Machine-learning estimates, not calculations

formula  method  remark  ideal work of separation (W_sep) [J m-2]
cubic TiN(100)/cubic Ag2O(100) interface  ML-predicted r2SCAN+rVV10  this method failed a lab check: work of separation  2.6
rhombohedral As(0001)/orthorhombic ZrGe2(001) interface  ML-predicted r2SCAN+rVV10  -  0.8
Pm-3m HfRu(110) on Pbcn AlTaO4(010)  ML-predicted r2SCAN+rVV10  this method failed a lab check: work of separation  2.4
tetragonal NbPd3(001)/cubic RuAl(100) interface  ML-predicted r2SCAN+rVV10  -  6.1
trigonal MgBe2N2(10-11)/tetragonal Ba2PbO4(110) interface  ML-predicted r2SCAN+rVV10  -  1.1
body-centered tetragonal In(110)/tetragonal ZnF2(101) interface  ML-predicted r2SCAN+rVV10  this method failed a lab check: work of separation  0.5
P6/mmm SrPd5(0001) on P63/mmc Ta3AlC2(0001)  ML-predicted r2SCAN+rVV10  -  5.3
cubic Ca(100)/tetragonal Zr3Te(100) interface  ML-predicted r2SCAN+rVV10  -  1.7